At the ML-r2SCAN level, GaSiV in Fdd2, no. 43 shows a plasma frequency of 3.36 eV.

According to ML-r2SCAN, CoCu₄In₈Ni₃Rh₁₆ in Pm, no. 6 has a plasma frequency of 3.46 eV.

At the ML-r2SCAN level, Ca₂Pd₆Sb in R3̄m, no. 166 shows a plasma frequency of 3.77 eV.

According to ML-r2SCAN, Ca4In4Ag2Au in P4/mmm has a plasma frequency of 4.47 eV.